Task: estimate the ML-r2SCAN+U shifted to the HSE06 gap result for hexagonal SrFe3Cr9O19 (No. 186).
Answer: static index of refraction (electronic only) 2.27

Q: What does ML-r2SCAN+U+rVV10 shifted to the HSE06 gap give for W6PCl17 (C2)?
A: The static index of refraction (electronic only) is 2.36.

Task: estimate the ML-r2SCAN+rVV10 shifted to the HSE06 gap result for Fr2TiCl4F2 (P3).
Answer: static index of refraction (electronic only) 1.74

Q: What does ML-r2SCAN shifted to the HSE06 gap give for Ca3V2O8 (I222)?
A: The static index of refraction (electronic only) is 1.98.